Estimates, from a fitted model

Columns: ML-estimated Debye temperature [K]; ML-estimated highest optical phonon frequency [cm⁻¹]; ML-estimated heat of formation [eV per atom]; ML-estimated shear modulus [GPa]
intermetallic Al3CoFeAu is 400, 393, -0.43, 77
europium iridium antimonide EuIrSb is 200, 186, -0.82, 40.8
HfB2Ru [Pnma] is 540, 700, -0.84, 169
CaCoSn is 280, 236, -0.39, 33.4
potassium lithium sodium selenide KLi0.3Na0.7Se is 240, 291, -1.32, 13.1
intermetallic CeGa12Os4 is 300, 295, -0.34, 65
titanium aluminum oxide Ti2AlO is 590, 527, -1.62, 88
yttrium tungsten carbide YWC2 is 480, 821, -0.44, 123